Yes — the room-temperature ML-estimated lattice constant a of Yb2TeO2 (I4/mmm) is 3.38 ångströms.